crystal & symmetry & functional & remark & result \\
\hline
Ir$_{3}$Ru$_{2}$(1 3 0) surface & C2/c & ML-r²SCAN & - & E$_{ads}$ of H$_{2}$O (r2SCAN) -0.7 eV \\
a-Ba$_{14}$Sb$_{30}$Se$_{56}$ & - & ML-r²SCAN+rVV10 & a learned potential made the glass & Young's modulus 22 GPa \\